Estimates for ideal, clean interfaces

ML-predicted r²SCAN+rVV10 predicts that the interface between cerium(001) and Sr-terminated strontium hafnate (010) (remark: this method failed a lab check: a work of adhesion's change between two substrates) has a reversible work per unit area to separate the interface into two free surfaces of 1.28 J/m2.

ML-predicted r²SCAN+rVV10 predicts that a cubic aluminum(100)/cubic rubidium telluride (110) stack (remark: this method failed a lab check: work of separation) has a work per unit area to separate the interface into two free surfaces of 0.42 J/m2.

ML-predicted r²SCAN+rVV10 predicts that the interface between iron(110) and molybdenum mononitride (0001) (remark: this method has passed no lab check, and failed one on pairs that react) has a reversible work per unit area to separate the interface into two free surfaces of 4.05 J/m2.

ML-predicted r²SCAN+rVV10 predicts that a hexagonal LaZn5(10-10)/hexagonal cadmium(0001) stack has a work per unit area to separate the interface into two free surfaces of 1.61 J/m2.

ML-predicted r²SCAN+rVV10 predicts that a hexagonal niobium disilicide (10-10)/rhombohedral Y6WO12(01-12) stack (remark: this method failed a lab check: work of separation) has a work per unit area to separate the interface into two free surfaces of 2.13 J/m2.

ML-predicted r²SCAN+rVV10 gives Fm-3m HgPo(100) on P63/mmc Ti2AlC(0001) a work per unit area to separate the interface into two free surfaces of 3.41 J/m2.

ML-predicted r²SCAN+rVV10 gives a cubic ytterbium(111)/cubic boron arsenide (111)B stack (remark: this method failed a lab check: work of separation) a work per unit area to separate the interface into two free surfaces of 2.19 J/m2.

ML-predicted r²SCAN+rVV10 predicts that a cubic copper(100)/orthorhombic indium vanadate (011) stack (remark: this method failed a lab check: work of separation) has a work per unit area to separate the interface into two free surfaces of 1.28 J/m2.

ML-predicted r²SCAN+rVV10 predicts that P4/mmm FePt(100) on Fm-3m Pb(100) has a work per unit area to separate the interface into two free surfaces of 2.16 J/m2.

ML-predicted r²SCAN+rVV10 gives I4/m Ti5Te4(110) on Fm-3m LaN(100) (remark: this method failed a lab check: work of separation) a work per unit area to separate the interface into two free surfaces of 1.02 J/m2.

ML-predicted r²SCAN+rVV10 predicts that an orthorhombic dicobalt silicide (001)/trigonal tin diselenide (0001) stack (remark: this method failed a lab check: work of separation) has a work per unit area to separate the interface into two free surfaces of 2.07 J/m2.

ML-predicted r²SCAN+rVV10 predicts that an orthorhombic TaNi3(100)/cubic TmMg(110) stack has a work per unit area to separate the interface into two free surfaces of 3.65 J/m2.

ML-predicted r²SCAN+rVV10 predicts that a cubic SmRh(110)/hexagonal yttrium diboride (10-11) stack has a work per unit area to separate the interface into two free surfaces of 2.66 J/m2.

ML-predicted r²SCAN+rVV10 predicts that Cmcm CrB(111) on P63/mmc TaS2(0001) has a work per unit area to separate the interface into two free surfaces of 1.19 J/m2.

ML-predicted r²SCAN+rVV10 predicts that P21/c As2S3(010) on I4/mcm TlInTe2(110) has a work per unit area to separate the interface into two free surfaces of 0.28 J/m2.

ML-predicted r²SCAN+rVV10 gives a cubic TmTl(110)/cubic lutetium stannate (110) stack (remark: this method failed a lab check: work of separation) a work per unit area to separate the interface into two free surfaces of 2.77 J/m2.

ML-predicted r²SCAN+rVV10 gives Pnma Pd3B(010) on R-3c RhF3(01-12) (remark: this method failed a lab check: work of separation) a work per unit area to separate the interface into two free surfaces of 1.79 J/m2.

ML-predicted r²SCAN+rVV10 gives Fm-3m SrS(100) on P42/mnm SnO2(110) a work per unit area to separate the interface into two free surfaces of 1 J/m2.

ML-predicted r²SCAN+rVV10 gives a cubic AuZn(100)/orthorhombic Cu2SnTe3(010) stack a work per unit area to separate the interface into two free surfaces of 1.08 J/m2.

ML-predicted r²SCAN+rVV10 predicts that the interface between thallium(0001) and cobalt disilicide (111) (remark: this method has passed no lab check, and failed one on pairs that react) has a reversible work per unit area to separate the interface into two free surfaces of 1.5 J/m2.

ML-predicted r²SCAN+rVV10 predicts that a cubic vanadium(110)/cubic iron monosilicide (100) stack (remark: this method failed a lab check: work of separation) has a work per unit area to separate the interface into two free surfaces of 5.44 J/m2.

ML-predicted r²SCAN+rVV10 predicts that an orthorhombic AuSn4(001)/hexagonal zirconium(0001) stack has a work per unit area to separate the interface into two free surfaces of 2.84 J/m2.

ML-predicted r²SCAN+rVV10 gives a hexagonal LaZn5(11-21)/tetragonal titanium trialuminide (101) stack a work per unit area to separate the interface into two free surfaces of 2.72 J/m2.

ML-predicted r²SCAN+rVV10 predicts that an orthorhombic Ru2Si(001)/cubic gallium nitride (110) stack (remark: this method failed a lab check: work of separation) has a work per unit area to separate the interface into two free surfaces of 2.55 J/m2.